{"compound": "Ba17H9F4Cl", "space_group": "C2", "method": "ML-DFT-HSE06", "estimated VBM–CBM gap [eV]": 0.00}
{"compound": "monoclinic Cu₄GeO₄", "space_group": "C2/m", "method": "ML-DFT-HSE06", "estimated VBM–CBM gap [eV]": 1.53}
{"compound": "monoclinic C₅H₅N₃OS", "space_group": "P2₁/c", "method": "ML-DFT-HSE06", "estimated VBM–CBM gap [eV]": 3.63}
{"compound": "Ca2Ni4SnSb3", "space_group": "P-4m2", "method": "ML-DFT-HSE06", "estimated VBM–CBM gap [eV]": 0.00}
{"compound": "triclinic AlCoO₆Sr₂", "space_group": "P-1", "method": "ML-DFT-HSE06", "estimated VBM–CBM gap [eV]": 1.18}
{"compound": "monoclinic AlO₈Te₂V", "space_group": "P2₁/c", "method": "ML-DFT-HSE06", "estimated VBM–CBM gap [eV]": 4.10}
{"compound": "orthorhombic Se₅Tl₂Zn₂", "space_group": "Pmc2₁", "method": "ML-DFT-HSE06", "estimated VBM–CBM gap [eV]": 0.69}
{"compound": "tetragonal Bi₃F₄I₈Rb₃", "space_group": "P-42c", "method": "ML-DFT-HSE06", "estimated VBM–CBM gap [eV]": 2.47}
{"compound": "orthorhombic ordered Sr₀.₇₅Ca₀.₂₅Te", "space_group": "Cmmm", "method": "ML-DFT-HSE06", "estimated VBM–CBM gap [eV]": 2.42}
{"compound": "orthorhombic Bi₃S₆Sc", "space_group": "Pnnm", "method": "ML-DFT-HSE06", "estimated VBM–CBM gap [eV]": 1.91}
{"compound": "monoclinic Gd₈In₇MnO₂₄", "space_group": "P2₁/c", "method": "ML-DFT-HSE06", "estimated VBM–CBM gap [eV]": 2.99}
{"compound": "Ge6S7", "space_group": "Cmcm", "method": "ML-DFT-HSE06", "estimated VBM–CBM gap [eV]": 1.41}
{"compound": "orthorhombic BeCs₂Te₂", "space_group": "Ibam", "method": "ML-DFT-HSE06", "estimated VBM–CBM gap [eV]": 3.10}
{"compound": "MgSbTe3", "space_group": "P21/m", "method": "ML-DFT-HSE06", "estimated VBM–CBM gap [eV]": 0.00}
{"compound": "monoclinic Cs₂SbSe₅Sn", "space_group": "Pm", "method": "ML-DFT-HSE06", "estimated VBM–CBM gap [eV]": 0.51}
{"compound": "triclinic Ni₅O₁₅Sb₄", "space_group": "P1", "method": "ML-DFT-HSE06", "estimated VBM–CBM gap [eV]": 2.48}
{"compound": "Ra2Na3Ga3H16", "space_group": "I-4m2", "method": "ML-DFT-HSE06", "estimated VBM–CBM gap [eV]": 4.95}
{"compound": "orthorhombic GdLu₂O₄Ti₈", "space_group": "Immm", "method": "ML-DFT-HSE06", "estimated VBM–CBM gap [eV]": 0.00}
{"compound": "triclinic GaO₄Zr", "space_group": "P-1", "method": "ML-DFT-HSE06", "estimated VBM–CBM gap [eV]": 4.73}
{"compound": "hexagonal Cs₃F₁₇H₁₂O₁₂Y₈", "space_group": "P-62m", "method": "ML-DD-r2SCANH with spin-orbit coupling", "estimated VBM–CBM gap [eV]": 9.56}
{"compound": "triclinic AgMoO₆Ti", "space_group": "P1", "method": "ML-DFT-HSE06", "estimated VBM–CBM gap [eV]": 1.56}
{"compound": "orthorhombic N₃NaTi₂", "space_group": "Cmc2₁", "method": "ML-DFT-HSE06", "estimated VBM–CBM gap [eV]": 2.69}
{"compound": "triclinic Cu₂O₆RhTe", "space_group": "P-1", "method": "ML-DFT-HSE06", "estimated VBM–CBM gap [eV]": 1.04}
{"compound": "tetragonal Ag₃O₆Sr₂Y", "space_group": "P4/mmm", "method": "ML-DFT-HSE06", "estimated VBM–CBM gap [eV]": 0.00}